Machine-learning estimates, not calculations

At the surrogate r²SCAN+rVV10 level, the TiIr$_{3}$(111)/Lu$_{2}$Si$_{2}$O$_{7}$(110) interface (remark: this method failed a lab check: work of separation) shows a work of separation of 1.4 J/m².
At the surrogate r²SCAN+rVV10 level, Fm-3m Ag(110) on P42/mnm CoF2(101) (remark: this method failed a lab check: work of separation) shows a work of separation of 0.7 J/m².
According to surrogate r²SCAN+rVV10, the hexagonal CdS(0001)A/MgTe(11-20) interface has a work of separation of 0.4 J/m².
According to surrogate r²SCAN+rVV10, the Ni$_{3}$S$_{2}$(10-11)/Pt$_{2}$B(0001) interface has a work of separation of 2.2 J/m².
At the surrogate r²SCAN+rVV10 level, the Co$_{2}$MnSi(111)/Pt(100) interface shows a work of separation of 5 J/m².
At the surrogate r²SCAN+rVV10 level, Fm-3m Rh(110) on Cmc21 Rb2S3(100) (remark: this method failed a lab check: work of separation) shows a work of separation of 2.1 J/m².
According to surrogate r²SCAN+rVV10, Fm-3m Ag(111) on P-6m2 WN(10-10) has a work of separation of 1.2 J/m².
At the surrogate r²SCAN+rVV10 level, the LiPb(11-20)/Bi$_{2}$Te$_{3}$(0001) interface (remark: this method failed a lab check: work of separation) shows a work of separation of 0.5 J/m².
According to surrogate r²SCAN+rVV10, the Al(111)/TaC(110) interface (remark: this method has passed no lab check, and failed one on pairs that react) has a work of separation of 3.7 J/m².
At the surrogate r²SCAN+rVV10 level, Fm-3m SrS(100) on R-3 CaSnF6(11-20) shows a work of separation of 0.7 J/m².
According to surrogate r²SCAN+rVV10, Mo(110) on BaF2(110) (fluorite structure) (remark: this method failed a lab check: a work of adhesion's change between two substrates) has a work of separation of 0.5 J/m².
At the surrogate r²SCAN+rVV10 level, the V$_{6}$Si$_{5}$(010)/MnPt(110) interface shows a work of separation of 3.7 J/m².
At the surrogate r²SCAN+rVV10 level, the NiSi$_{2}$(110)/AuSn(0001) interface shows a work of separation of 1.9 J/m².
At the surrogate r²SCAN+rVV10 level, the NbAs$_{2}$(001)/trigonal SiO$_{2}$(01-11) interface (remark: this method failed a lab check: work of separation) shows a work of separation of 1.9 J/m².
At the surrogate r²SCAN+rVV10 level, the MgAg(100)/BaSiO$_{3}$(001) interface (remark: this method failed a lab check: work of separation) shows a work of separation of 0.8 J/m².
At the surrogate r²SCAN+rVV10 level, the Cd(0001)/CaTe(100) interface (remark: this method failed a lab check: work of separation) shows a work of separation of 0.5 J/m².
According to surrogate r²SCAN+rVV10, the CuS(0001)/Co$_{2}$AlSi$_{2}$(01-11) interface has a work of separation of 1.6 J/m².
At the surrogate r²SCAN+rVV10 level, the NbAu$_{2}$(10-10)/BaMoO$_{4}$(101) interface (remark: this method failed a lab check: work of separation) shows a work of separation of 1.4 J/m².
At the surrogate r²SCAN+rVV10 level, the TaN(10-10) (P-6m2)/YCuS$_{2}$(100) interface (remark: this method failed a lab check: work of separation) shows a work of separation of 0.3 J/m².
According to surrogate r²SCAN+rVV10, the Ru(10-10)/Rh(111) interface has a work of separation of 5.3 J/m².
At the surrogate r²SCAN+rVV10 level, Fm-3m Pd(111) on P6/mmm HfB2(11-20) shows a work of separation of 4.8 J/m².
According to surrogate r²SCAN+rVV10, P63mc Ru7B3(11-20) on P4/nmm BaHBr(001) (remark: this method failed a lab check: work of separation) has a work of separation of 0.9 J/m².
According to surrogate r²SCAN+rVV10, the Dy$_{2}$O$_{3}$(110)/SrF$_{2}$(111) interface has a work of separation of 1 J/m².
At the surrogate r²SCAN+rVV10 level, the CuAlS$_{2}$(101)/BaTiF$_{6}$(11-20) interface shows a work of separation of 0.5 J/m².